Surrogate-model predictions

{"formula": "alpha-Al2O3", "sg": "R-3c", "case": "Be on Al's site next to a vacancy of O", "xc": "surrogate HSE06", "binding energy ((Be_{Al}–V_{O}) (q = 0) from Be_{Al} (q = -1) + V_{O} (q = +1), positive means attraction) [eV]": 1.09}
{"formula": "wurtzite GaN", "sg": "P63mc", "case": "C on N's site next to La on Ga's site", "xc": "estimated HSE06", "binding energy ((C_{N}–La_{Ga}) (q = +1) from C_{N} (q = 0) + La_{Ga} (q = +1), positive means attraction) [eV]": 0.8}
{"formula": "monoclinic HfO2", "sg": "P21/c", "case": "B on Hf's site next to interstitial H", "xc": "ML-HSE06", "binding energy ((B_{Hf}–Hᵢ) (q = 0) from B_{Hf} (q = -1) + Hᵢ (q = +1), positive means attraction) [eV]": 1.39}
{"formula": "3C-SiC", "sg": "F-43m", "case": "B on C's site next to interstitial N", "xc": "ML-predicted HSE06", "binding energy (p-type limit, E_F = E_v, positive means attraction) [eV]": 3.22}
{"formula": "c-Si", "case": "substitutional S dopant neighboring a substitutional O dopant", "xc": "ML-predicted HSE06", "binding energy (n-type limit, E_F = E_c, positive means attraction) [eV]": 2.77}
{"formula": "m-ZrO₂", "case": "O vacancy neighboring a Sn-on-Zr substitution", "xc": "ML-HSE06", "binding energy (Fermi level at the host's own trapped hole's level, positive means attraction) [eV]": 0.27}
{"formula": "zinc-blende GaAs", "case": "Sr-on-Ga substitution neighboring a Sn-on-Ga substitution", "xc": "surrogate HSE06", "binding energy ((Sn_{Ga}–Sr_{Ga}) (q = 0) from Sn_{Ga} (q = +1) + Sr_{Ga} (q = -1), positive means attraction) [eV]": 0.27}
{"formula": "HfZrO₄", "sg": "Pc", "case": "S-on-O substitution neighboring a Ga-on-Zr substitution, an ordered alloy", "xc": "ML-predicted HSE06", "binding energy (E_F = E_v + E_g/2, positive means attraction) [eV]": 1.09}
{"formula": "w-AlN", "case": "Fe-on-Al substitution neighboring a Fe-on-Al substitution", "xc": "ML-estimated HSE06", "binding energy (n-type limit, E_F = E_c, positive means attraction) [eV]": -0.31}